Surrogate-model predictions

| formula | symmetry | case | functional | migration barrier [eV] |
|---|---|---|---|---|
| yttria | Ia$\bar{3}$, #206 | interstitial manganese diffusion, bixbyite, charge state +1 | surrogate r²SCAN | 0.91 |
| LAO | R$\bar{3}$c, #167 | interstitial sulfur diffusion, rhombohedral, charge state -2 | ML-predicted r²SCAN | 1.46 |
| zirconium orthosilicate | I4$_1$/amd, #141 | interstitial bromine diffusion, zircon-type, charge state -1 | surrogate r²SCAN | 0.16 |
| TiN | Fm-3m | Sr migration by the vacancy mechanism, rock-salt, on Ti's site, paired with a vacancy of Ti | ML-predicted r²SCAN | 3.91 |
| silicon carbide | P6$_3$mc, #186 | interstitial indium diffusion, 4H, charge state +1 | surrogate r²SCAN | 2.21 |
| boron nitride | P6$_3$/mmc, #194 | interstitial platinum diffusion, hexagonal, charge state +1 | ML-r²SCAN | 0.39 |
| hafnia | Pca2$_1$, #29 | interstitial rhenium diffusion, polar orthorhombic, charge state +2 | surrogate r²SCAN | 2.85 |
| germania | P3$_1$21, #152 | interstitial manganese diffusion, α-quartz, charge state +1 | ML-predicted r²SCAN | 0.32 |
| beryllia | P6$_3$mc, #186 | interstitial gold diffusion, wurtzite, charge state 0 | surrogate r²SCAN | 0.75 |
| hafnium orthosilicate | I4$_1$/amd, #141 | interstitial titanium diffusion, zircon-type, charge state +1 | surrogate r²SCAN | 0.66 |
| aluminum arsenide | - | arsenic-vacancy-assisted migration of arsenic-site chlorine, charge state +1 | ML-predicted r²SCAN | 2.6 |
| aluminum nitride | - | interstitial arsenic diffusion, charge state +1 | estimated r²SCAN | 0.96 |